ML-r²SCAN gives a film of Zr3Cu4Si2 on AlSb (001) an interfacial energy of 0.7 J m-2. ML-HSE06 with spin–orbit coupling predicts that the AlP0.125As0.875/GaP0.125As0.875 interface, strained to GaAs (001) (remark: this method failed a lab check) has an Ev(AlAs0.875P0.125) - Ev(GaAs0.875P0.125) of -0.6 eV. ML-r²SCAN gives Al3Ta on a ZrO2 substrate (remark: a learned potential made the glass; this method failed a lab check) an effective work function of 3.7 eV. ML-r2SCAN with HSE06 band edges gives a Br substitutional on F in AuAgF4 in No. 140 (remark: further charges may be stable) a trap level Et − Ev (0/−1) of 2.5 eV. an ML model of a dielectric-dependent hybrid with spin–orbit coupling predicts that β-Al1.25Ga0.75O3/β-In0.5Ga1.5O3 on β-Al0.75In0.5Ga0.75O3(−201) (remark: this method failed a lab check) has an Ev(β-Al1.25Ga0.75O3) - Ev(β-In0.5Ga1.5O3) of -0.5 eV. ML-PBEsol predicts that HfMgN2 in No. 156 has a bulk modulus B0 of 169 GPa. ML-r2SCAN+rVV10 gives a neutral vacancy on the Nb sublattice in CuBNb4Te8 in No. 216 (Nb-rich) a formation energy of 2.6 eV. ML-r2SCAN+rVV10 predicts that the (001) TeSb2 surface in No. 11 has a workfunction of 4.4 eV. ML-HSE06 gives La6BO6N3 in No. 63 an estimated Eg of 1.9 eV. ML-HSE06 predicts that CoKRb2F6 in No. 12 has an electronic dielectric constant of 2.1. an ML model of the study of a defect (r2SCAN, against HSE06's band edges, with one trapped carrier's self-interaction removed) predicts that interstitial H in Sn3Mg2O8 in No. 186 (remark: further charges may be stable) has an energy of formation of the defect with the Fermi energy at the gap centre, in the growth limit that favours it of -0.5 eV. ML-r2SCAN+rVV10, quasi-harmonic to first order gives NaBS2 in R-3m a direction-averaged linear expansion coefficient αL(300 K) computed with the r2SCAN functional of 30 ppm/K. ML-r2SCAN with HSE06 band edges gives a Li substitutional on Mg in wurtzite-derived Mg2PN3 (in the growth that favours it most) (remark: further charges may be stable) a midgap formation energy of -0.1 eV. ML-r²SCAN gives the (111) IrBaO2 surface in No. 63 a specific surface energy of 0.7 J m-2. ML-r²SCAN gives AmCrS3 in No. 221 an E_form of -1.4 eV/atom. ML-HSE06 predicts that Li4Ge3 in I-43d has an estimated Eg of 0.0 eV. ML-r²SCAN predicts that the (210) WCu6SiSe8 surface in No. 216 has an ionization potential of 5.0 eV. ML-RPBE predicts that the (010) surface of HfGa2 in Cmmm has a ΔE_H (RPBE) of 0.1 eV. ML-r²SCAN gives the (100) Ru3Se2S4 surface in No. 212 a specific surface energy of 1.1 J m-2. ML-r2SCAN with HSE06 band edges gives a F substitutional on As in RuVAs in No. 216 (remark: further charges may be stable) a trap level Et − Ev (0/−1) of 0.6 eV. ML-r²SCAN gives Be3Ni8Sr2NaSi5 in No. 8 an E_form of -0.4 eV/atom. ML-r2SCAN+rVV10 predicts that Sc6SbSe5 in No. 12 has a modulus of rigidity of 46 GPa. ML-r2SCAN on a learned potential's paths predicts that Ca migration by the vacancy mechanism in CaHfO3 in Pnma (charge: 2, path: the easiest) has a barrier height for migration of 3.1 eV. ML-r2SCAN+rVV10 gives Bi3GaCdTeSe6 in No. 11 a bulk modulus B0 of 33 GPa. ML-r2SCAN with HSE06's shift predicts that amorphous Ba0.49Al0.37Zr0.14Ox (remark: a learned potential made the glass; this method failed a lab check) has an estimated Eg (Tauc) of 5.0 eV. ML-r2SCAN with hybrid band edges predicts that the GaN/La0.6Zr0.4O1.7 interface (remark: a learned potential made the glass; this method failed a lab check) has a conduction band offset (La0.6Zr0.4O1.7 relative to GaN) of 1.7 eV. ML-r²SCAN gives Zn2WB in No. 63 a plasma frequency of 4.4 eV. ML-r²SCAN gives La4Ru7As6 in Im-3m a bulk modulus B0 of 138 GPa. ML-r2SCAN+rVV10 predicts that the (110) Au11Bi8In3Tl surface in No. 71 has a specific surface energy of 0.6 J m-2. ML-r2SCAN+rVV10 with HSE06 band edges predicts that 1L BiOI/Td-WTe2 (remark: this method failed a lab check) has an Ec − EF at the interface of -0.1 eV. ML-r²SCAN predicts that the (100) Y4O4Te3 surface in No. 38 has an ionization potential of 4.6 eV. ML-r²SCAN gives SnCaSe2 in No. 141 an electronic dielectric constant of 15.